Surrogate-model predictions for possibly hypothetical materials (not first-principles results)

SnSrTe₂ (C2/c), (110) facet by ML-r²SCAN+rVV10 -> ionization potential 4.4 eV